# Neural-network predictions (not simulated directly)

Crystal; Symmetry; Method; Result
C8H24Li5N34; P-1; ML-r²SCAN+rVV10; compression modulus 21.8 GPa
orthorhombic Hf6LuO15PtSr2; Pnma; ML-DFT-HSE06; predicted band gap 0.95 eV